Output of a DFT surrogate for known or invented materials:

Calculations on the β-(AlxIn1−x)2O3 (x = 0.75)/β-Al1.25In0.5Ga0.25O3 heterojunction on a (010) β-Ga2O3 substrate with an ML model of a dielectric-dependent hybrid + spin-orbit coupling (remark: this method failed a lab check) yield a CBM of the second layer relative to the first layer of -0.42 eV.